Compound	Symmetry	Functional	Result
AlInSe3TeZn	P1	ML-r²SCAN+rVV10 and r²SCAN	strongest infrared line 335 cm-1
HfNiSc	P4/nmm	ML-DFT (r2SCAN)	elastic constant (C66) 52.7 GPa